Compound & Space group & System & Functional & Surface energy per unit area [J/m^2] \\
\hline
Ga$_{6}$Cs$_{2}$Ge$_{3}$S$_{14}$ & P$\bar{3}$m1 & (0001) slab & ML-r2SCAN+rVV10 & 0.17 \\
Ti$_{5}$Sb$_{3}$ & P6$_{3}$/mcm & (10$\bar{1}$2) slab & ML-r2SCAN meta-GGA & 1.06 \\
tin(II) oxide & Fm$\bar{3}$m & (211) slab & ML-r2SCAN meta-GGA & 0.19 \\
ZrYS$_{3}$ & Pnma & (101) slab & ML-optB86b-vdW & 0.78 \\
AgTlAl$_{2}$Pm$_{6}$Ca$_{6}$N$_{4}$ & P$\bar{4}$m2 & (100) slab & ML-r2SCAN+rVV10 & 1.06 \\
NaSi$_{2}$Bi$_{5}$Se$_{4}$O$_{8}$ & Cc & (010) slab & ML-r2SCAN meta-GGA & 0.49 \\
EuRbGeS$_{4}$ & P2$_{1}$ & (101) slab & ML-r2SCAN+rVV10 & 0.35 \\
PtCs$_{2}$P$_{2}$ & Cmcm & (131) slab & ML-r2SCAN+rVV10 & 0.37 \\
Ba6Sr2Au & Fm-3m & (100) surface & ML-r2SCAN meta-GGA & 0.32 \\
BaYSiO3N & P212121 & (100) surface & ML-r2SCAN meta-GGA & 1.20 \\
CaMgSnGeCl12 & P-31c & (0001) surface & ML-r2SCAN+rVV10 & 0.09 \\
Rh$_{2}$CI$_{2}$ & P$\bar{3}$m1 & (0001) slab & ML-r2SCAN meta-GGA & 0.05 \\